formula	space group	system	method	E$_{vac}$ − E$_{VBM}$ [eV]
rhombohedral CdAlAsSe(11$\bar{2}$0)	R3m	from the bulk band edges	ML-r²SCAN+rVV10	5.73
trigonal BaAl$_2$Hf$_2$O$_8$(01$\bar{1}$1)	P$\bar{3}$	from the bulk band edges	ML-r²SCAN	7.35